Values estimated by a neural network (not first-principles results).

At the ML-r²SCAN level, Mg3MnSe4 (space group Cmce) shows an electron density of states mass of 0.63 m_e.

At the ML-r2SCAN+rVV10 level, K2NiGeSe4 (space group I-42m) shows an electron density of states mass of 1.56 m_e.

According to ML-r2SCAN+rVV10, Sr₃TiO₂F₆ (space group #166) has an electron density of states mass of 17.3 m_e.

At the ML-r²SCAN level, Sr₂HfMnO₆ (space group #14) shows an electron density of states mass of 1.85 m_e.

According to ML-r2SCAN+U, VN₂F₄ (space group #10) has an electron density of states mass of 19.7 m_e.

According to ML-r2SCAN+rVV10, AcI₂F (space group #160) has an electron density of states mass of 0.78 m_e.

At the ML-r2SCAN+rVV10 level, CsPb₂Br₅ (space group #140) shows an electron density of states mass of 1.02 m_e.

According to ML-r2SCAN+rVV10, C₁₀H₈Br₄O₆Sn (space group #15) has an electron density of states mass of 5.2 m_e.

At the ML-r²SCAN level, Rb₂TaO₃F (space group #107) shows an electron density of states mass of 1.30 m_e.

At the ML-r²SCAN level, BaCa₂Si₃O₉ (space group #2) shows an electron density of states mass of 0.48 m_e.

According to ML-r2SCAN+rVV10, BaCaPo2 (space group R-3m) has an electron density of states mass of 0.97 m_e.

According to ML-r2SCAN+rVV10, FrSO2Br (space group Pmmn) has an electron density of states mass of 5.4 m_e.

At the ML-r²SCAN level, cadmium pyrovanadate (space group #12) shows an electron density of states mass of 3.4 m_e.

At the ML-r2SCAN+rVV10 level, K₃Sc₂CrSe₆ (space group #12) shows an electron density of states mass of 3.8 m_e.

At the ML-r2SCAN+rVV10 level, H3Ca2PaS6 (space group C2/m) shows an electron density of states mass of 22.4 m_e.

At the ML-r²SCAN level, K₂TaO₃F (space group #107) shows an electron density of states mass of 1.41 m_e.